Estimates for ideal, clean interfaces

ML-predicted r2SCAN+rVV10 predicts that the rhombohedral PtTe (0001)/marcasite-type OsSb2 (101) interface (remark: this method failed a lab check: work of separation) has a W_sep of 1.1 J/m².